a-SiTiBZrOx (Si:Ti:B:Zr = 43:31:24:2) by ML-DFT (r2SCAN) (remark: a learned potential made the glass) => static dielectric constant 6.9
amorphous Si89Ni11 oxynitride with 77% N by ML-DFT (r2SCAN) (remark: a learned potential made the glass) => static dielectric constant 8
a-Bi–Se (18 at.% Bi and 82 at.% Se) by ML-DFT (r2SCAN) (remark: a learned potential made the glass) => static dielectric constant 16
amorphous Ti53P26Se14Nb7 oxide by ML-DFT (r2SCAN) (remark: a learned potential made the glass) => static dielectric constant 16
a-ZnWSiOx (Zn:W:Si = 80:13:7) by ML-DFT (r2SCAN) (remark: a learned potential made the glass) => static dielectric constant 13
a-BSnOx (B:Sn = 69:31) by ML-DFT (r2SCAN) (remark: a learned potential made the glass) => static dielectric constant 6.9
a-Ba-Si-Al-O-N (cation ratio Ba:Si:Al = 38:32:30, N/(N+O) = 0.16) by ML-DFT (r2SCAN) (remark: a learned potential made the glass) => static dielectric constant 11
a-Zn-Sn-In-O (cation ratio Zn:Sn:In = 78:16:6) by ML-DFT (r2SCAN) (remark: a learned potential made the glass) => static dielectric constant 14
a-GaGeOx (Ga:Ge = 69:31) by ML-DFT (r2SCAN) (remark: a learned potential made the glass) => static dielectric constant 10
a-ZrMgNbTeOx (Zr:Mg:Nb:Te = 72:19:5:4) by ML-DFT (r2SCAN) (remark: a learned potential made the glass) => static dielectric constant 22
a-As–Se (9 at.% As and 91 at.% Se) by ML-DFT (r2SCAN) (remark: a learned potential made the glass) => static dielectric constant 9
a-HfTaOx (Hf:Ta = 68:32) by ML-DFT (r2SCAN) (remark: a learned potential made the glass) => static dielectric constant 19
amorphous Ti50Au24La21Si5 oxide by ML-DFT (r2SCAN) (remark: a learned potential made the glass) => static dielectric constant 24
amorphous Zn57As31In12 oxide by ML-DFT (r2SCAN) (remark: a learned potential made the glass) => static dielectric constant 12
a-SiCaAlOx (Si:Ca:Al = 69:21:10) by ML-DFT (r2SCAN) (remark: a learned potential made the glass) => static dielectric constant 6.0
a-Hf-Si-O-N (cation ratio Hf:Si = 86:14, N/(N+O) = 0.5) by ML-DFT (r2SCAN) (remark: a learned potential made the glass) => static dielectric constant 22
a-Hf-Si-O-N (cation ratio Hf:Si = 67:33, N/(N+O) = 0.43) by ML-DFT (r2SCAN) (remark: a learned potential made the glass) => static dielectric constant 17
amorphous Ta53B31Hf16 oxide by ML-DFT (r2SCAN) (remark: a learned potential made the glass) => static dielectric constant 13
amorphous zirconium silicon oxide (Zr₀.₈₄Si₀.₁₆O₂) by ML-DFT (r2SCAN) (remark: a learned potential made the glass) => static dielectric constant 20
amorphous Si72Co28 oxide by ML-DFT (r2SCAN) (remark: a learned potential made the glass) => static dielectric constant 5.0
amorphous N51Ti49 oxide by ML-DFT (r2SCAN) (remark: a learned potential made the glass) => static dielectric constant 18
a-Si₀.₆₀₅C₀.₁₈₆N₀.₂₀₉:H (14 at.% H, mass density 2.000 g cm⁻³) by ML-DFT (r2SCAN) (remark: a learned potential made the glass) => static dielectric constant 10
a-SiBN (atomic ratio Si:B:N = 69:9:22, mass density 2.429 g cm⁻³) by ML-DFT (r2SCAN) (remark: a learned potential made the glass) => static dielectric constant 16
a-LaZnSnOx (La:Zn:Sn = 65:19:16) by ML-DFT (r2SCAN) (remark: a learned potential made the glass) => static dielectric constant 22
amorphous Sr88Ta12 oxide by ML-DFT (r2SCAN) (remark: a learned potential made the glass) => static dielectric constant 14
a-SiCaTaBOx (Si:Ca:Ta:B = 61:15:14:10) by ML-DFT (r2SCAN) (remark: a learned potential made the glass) => static dielectric constant 6.4
a-Si-Y-Zr-O-N (cation ratio Si:Y:Zr = 43:36:21, N/(N+O) = 0.46) by ML-DFT (r2SCAN) (remark: a learned potential made the glass) => static dielectric constant 16
a-Ti–Sb–Te (17 at.% Ti, 28 at.% Sb and 55 at.% Te) by ML-DFT (r2SCAN) (remark: a learned potential made the glass) => static dielectric constant 34
a-Nb–Te–Se (35 at.% Nb, 10 at.% Te and 55 at.% Se) by ML-DFT (r2SCAN) (remark: a learned potential made the glass) => static dielectric constant 18
amorphous Zn51Ge29Hf20 oxide by ML-DFT (r2SCAN) (remark: a learned potential made the glass) => static dielectric constant 13
amorphous hafnium silicon germanium oxide (Si/(Hf+Si+Ge) = 0.17, Ge/(Hf+Si+Ge) = 0.1) by ML-DFT (r2SCAN) (remark: a learned potential made the glass) => static dielectric constant 14
a-TaSiTiOx (Ta:Si:Ti = 84:11:5) by ML-DFT (r2SCAN) (remark: a learned potential made the glass) => static dielectric constant 17